ML estimates for known or invented materials (not simulated directly)

Formula  Functional  Remark  Refractive index at 633 nm
amorphous Al59Si27Sr14 oxide  ML-r2SCAN with HSE06's shift  a learned potential made the glass; this method failed a lab check  1.61
melt-quenched amorphous zinc aluminum indium hafnium oxide (Al/(Zn+Al+In+Hf) = 0.28, In/(Zn+Al+In+Hf) = 0.14, Hf/(Zn+Al+In+Hf) = 0.1)  ML-r2SCAN with HSE06's shift  a learned potential made the glass; this method failed a lab check  1.92
melt-quenched amorphous tin aluminum tungsten oxide (Al/(Sn+Al+W) = 0.17, W/(Sn+Al+W) = 0.17)  ML-r2SCAN with HSE06's shift  a learned potential made the glass; this method failed a lab check  2.00
melt-quenched amorphous W-In-O (cation ratio W:In = 74:26)  ML-r2SCAN with HSE06's shift  a learned potential made the glass; this method failed a lab check  1.89
melt-quenched amorphous gallium tin tungsten oxide (Sn/(Ga+Sn+W) = 0.39, W/(Ga+Sn+W) = 0.16)  ML-r2SCAN with HSE06's shift  a learned potential made the glass; this method failed a lab check  1.98
amorphous In48Si29Zn23 oxide  ML-r2SCAN with HSE06's shift  a learned potential made the glass; this method failed a lab check  1.88
amorphous Al29Sr27Si26Ti18 oxide  ML-r2SCAN with HSE06's shift  a learned potential made the glass; this method failed a lab check  1.72
amorphous Si60Co18H16O6 at 2.292 g/cm³  ML-r2SCAN with HSE06's shift  a learned potential made the glass; this method failed a lab check  3.4
amorphous In84Sn11Hf5 oxide  ML-r2SCAN with HSE06's shift  a learned potential made the glass; this method failed a lab check  2.13
amorphous Zr78B22 oxynitride with 25% N  ML-r2SCAN with HSE06's shift  a learned potential made the glass; this method failed a lab check  2.29
melt-quenched amorphous aluminum lanthanum oxide (Al0.57La0.43O1.5)  ML-r2SCAN with HSE06's shift  a learned potential made the glass; this method failed a lab check  1.86
amorphous Zr48Y24Lu20Ti8 oxide  ML-r2SCAN with HSE06's shift  a learned potential made the glass; this method failed a lab check  2.11
melt-quenched amorphous lanthanum niobium titanium oxide (Nb/(La+Nb+Ti) = 0.36, Ti/(La+Nb+Ti) = 0.18)  ML-r2SCAN with HSE06's shift  a learned potential made the glass; this method failed a lab check  2.13
amorphous In67Hf26Sn7 oxide  ML-r2SCAN with HSE06's shift  a learned potential made the glass; this method failed a lab check  2.09
amorphous In39Sb30Ge25Zn6 oxide  ML-r2SCAN with HSE06's shift  a learned potential made the glass; this method failed a lab check  2.00
melt-quenched amorphous silicon sodium hafnium oxide (Na/(Si+Na+Hf) = 0.19, Hf/(Si+Na+Hf) = 0.17)  ML-r2SCAN with HSE06's shift  a learned potential made the glass; this method failed a lab check  1.58